At the ML model of the study of a defect (r2SCAN+rVV10, against HSE06's band edges) level, the Cu interstitial (Cu<sub>i</sub>) in AsCdPSn (space group I2<sub>1</sub>2<sub>1</sub>2<sub>1</sub>) (remark: further charges may be stable) shows a defect's formation energy in mid-gap, under the growth that favours it of 0.87 eV.
According to ML-r2SCAN, the (110) facet of InRu<sub>3</sub>Si<sub>2</sub> (space group Pnma) has a surface energy of 1.82 J/m2.
According to ML-r2SCAN, amorphous Hf59Ti24La9Al8 oxide (remark: a learned potential made the glass) has a static dielectric constant of 20.7.
According to ML-r2SCAN, the (100) facet of Ga<sub>2</sub>Zr<sub>3</sub> (space group P4/mbm) has an adsorption energy of F by r2SCAN of -2.96 eV.